- trigonal Ac2CrNi5RhO11 in P-3m1, trigonal: ML-r2SCAN+U magnetisation μ_0M 0.08 T